Machine-learning estimates, not calculations

Within ML-estimated r2SCAN+rVV10, Fm-3m Li2Te(111) on I41/a SrMoO4(001) is found to have a work of separation of 0.6 J/m².
Within ML-estimated r2SCAN+rVV10, LaCuO₃(112̄0) deposited on GaSb(110) (remark: this method failed a lab check: work of separation) is found to have a work of separation of 1.6 J/m².
LaRh(001) deposited on Ga(001) was studied in ML-estimated r2SCAN+rVV10, where its work of separation equals 2.4 J/m².
RuAl(111) deposited on Cu₂MgSiS₄(010) was studied in ML-estimated r2SCAN+rVV10 (remark: this method failed a lab check: work of separation), where its work of separation equals 2 J/m².